Surrogate-model predictions

[surrogate r2SCAN+rVV10] cubic Ir(100) with a hexagonal V2AlC(0001) overlayer: work of separation = 6.8 J/m²
[surrogate r2SCAN+rVV10] tetragonal Ta2Se(001) with a cubic TaC(100) overlayer: work of separation = 0.8 J/m²
[surrogate r2SCAN+rVV10] Ba(110)/Hf-ended SrHfO3(101) interface (remark: this method failed a lab check: a work of adhesion's change between two substrates): work of separation = 1.4 J/m²
[surrogate r2SCAN+rVV10] rhombohedral Ca2AsI(10-14) with a bcc Cs(100) overlayer (remark: this method failed a lab check: work of separation): work of separation = 0.3 J/m²
[surrogate r2SCAN+rVV10] TiSi2(021) [Cmcm] with a cubic ScPt(111) overlayer: work of separation = 3.1 J/m²
[surrogate r2SCAN+rVV10] cubic CsPbF3(100) with an orthorhombic Zr2Se(010) overlayer (remark: this method failed a lab check: work of separation): work of separation = 1.1 J/m²
[surrogate r2SCAN+rVV10] rhombohedral SrZrN2(10-14) with a hexagonal Nb2AlC(0001) overlayer (remark: this method failed a lab check: work of separation): work of separation = 1.8 J/m²
[surrogate r2SCAN+rVV10] orthorhombic Ag2SO4(011) with a cubic VH2(110) overlayer (remark: this method failed a lab check: work of separation): work of separation = 1.6 J/m²
[surrogate r2SCAN+rVV10] orthorhombic Nb2B3(010) with a hexagonal WB2(0001) overlayer: work of separation = 4.9 J/m²
[surrogate r2SCAN+rVV10] orthorhombic Cu3Ge(100) with an orthorhombic NiSi(001) overlayer: work of separation = 2.5 J/m²
[surrogate r2SCAN+rVV10] hexagonal Ru(10-11) with a trigonal Ti6O(10-10) overlayer: work of separation = 5.4 J/m²
[surrogate r2SCAN+rVV10] brownmillerite-type Ca2Al2O5(010) with a tetragonal Nb5Ge3(110) overlayer (remark: this method failed a lab check: work of separation): work of separation = 2.3 J/m²
[surrogate r2SCAN+rVV10] tetragonal Ba4As2O(001) with a C-type Pr2O3(100) overlayer: work of separation = 1.2 J/m²
[surrogate r2SCAN+rVV10] grossite CaAl4O7(100) with a cubic HfB12(111) overlayer (remark: this method failed a lab check: work of separation): work of separation = 1.5 J/m²
[surrogate r2SCAN+rVV10] C40 NbGe2(10-11) with a CsCl-type PrCd(100) overlayer: work of separation = 2.9 J/m²
[surrogate r2SCAN+rVV10] cubic GaN(110) with a tetragonal NbAs(101) overlayer (remark: this method failed a lab check: work of separation): work of separation = 1.8 J/m²